# Learned estimates of DFT results (not first-principles results)

According to ML-r2SCAN meta-GGA, ZnP4O11 [P21/c, #14] (remark: without LO-TO splitting) has a highest phonon wavenumber at q = 0 (without LO–TO splitting) of 1394 cm^-1.
According to ML-PBEsol+U, Np2AmO6 [P-3m1, #164] (remark: without LO-TO splitting) has a highest phonon wavenumber at q = 0 (without LO–TO splitting) of 551 cm^-1.
According to ML-r²SCANh, Ca2Cu4Si3O12 [Ima2] (remark: without LO-TO splitting) has a highest phonon wavenumber at q = 0 (without LO–TO splitting) of 1036 cm^-1.
At the ML-r²SCAN+rVV10 level, SrI2 [R-3m] (remark: without LO-TO splitting) shows a highest phonon wavenumber at q = 0 (without LO–TO splitting) of 142 cm^-1.
At the ML-r2SCAN meta-GGA level, CaSeO4 [P6222, #180] (remark: without LO-TO splitting) shows a highest phonon wavenumber at q = 0 (without LO–TO splitting) of 937 cm^-1.
According to ML-r²SCAN+rVV10, Mg4HfS6 [C2/m, #12] (remark: without LO-TO splitting) has a highest phonon wavenumber at q = 0 (without LO–TO splitting) of 380 cm^-1.
At the ML-r²SCAN+rVV10 level, AgGe4O4Cl [P4/n] (remark: without LO-TO splitting) shows a highest phonon wavenumber at q = 0 (without LO–TO splitting) of 702 cm^-1.
At the ML-r²SCAN+rVV10 level, SnLaCuTeO2 [P1, #1] (remark: without LO-TO splitting) shows a highest phonon wavenumber at q = 0 (without LO–TO splitting) of 497 cm^-1.